Machine-learning estimates, not calculations

{"formula": "h-boron nitride", "sg": "P6₃/mmc", "case": "Ga–N complex (Ga_B–N_B)", "xc": "ML-predicted HSE06", "binding energy of the complex (positive if bound) for (Ga_B-N_B)²⁺ from Ga_B⁰ + N_B²⁺ [eV]": 0.69}
{"formula": "wurtzite zinc oxide", "case": "Cl–Hf complex (Cl_O–Hf_Zn)", "xc": "estimated HSE06", "binding energy of the complex (positive if bound) for (Cl_O-Hf_Zn)³⁺ from Cl_O¹⁺ + Hf_Zn²⁺ [eV]": -1.31}
{"formula": "3C-SiC", "sg": "F-43m", "case": "As on C's site next to S on Si's site", "xc": "surrogate HSE06", "binding energy of the complex (positive if bound) for (As_C-S_Si)³⁺ from As_C¹⁺ + S_Si²⁺ [eV]": -1.06}
{"formula": "InGaZnO4", "sg": "P2/m", "case": "Nb on Zn's site next to P on Zn's site, an ordered alloy", "xc": "ML-predicted HSE06", "binding energy of the complex (positive if bound) for (Nb_Zn-P_Zn)³⁺ from Nb_Zn²⁺ + P_Zn¹⁺ [eV]": -0.23}